Estimates from a network trained on simulations for possibly hypothetical materials (not first-principles results):

ML-HSE06 with spin–orbit coupling gives the MgTe0.625S0.375/ZnTe heterojunction, strained to ZnTe (001) (remark: this method failed a lab check) a valence band lineup (first layer measured from the second layer) of -0.82 eV.
ML-r2SCAN gives triclinic GaInO6Te in P-1, triclinic an optical dielectric constant calculated with r2SCAN of 4.02.
an ML model of the study of adsorption in HSE06 (starting from r²SCAN+rVV10's structures) predicts that the (0001) surface plane of trigonal Mg4N9Ta3Ti2 in P-3m1, trigonal has an E_ads(H) from HSE06 of -0.88 eV.
ML-r²SCAN+rVV10 predicts that LaRh(111) on a perovskite CaSnO3(001) substrate (remark: this method failed a lab check) has a work per unit area to separate the interface into two free surfaces of 2.47 J m-2.
ML-HSE06 gives interstitial C in C2H7NO2S in P21/c (remark: further charges may be stable) an acceptor ionization energy (0/-1) of 4.78 eV.
ML-r2SCAN gives the (103) surface plane of tetragonal B2Ru2Y in I4/mmm, tetragonal an E_surf of 1.99 J m-2.
ML-HSE06 predicts that orthorhombic CoN2OTa in Pmc21, orthorhombic has a predicted VBM–CBM gap of 1.65 eV.
ML-HSE06 gives a Si atom occupying a P lattice site in orthorhombic P4Sr3 in Fdd2, orthorhombic (remark: further charges may be stable) an acceptor ionization energy (0/-1) of 0.84 eV.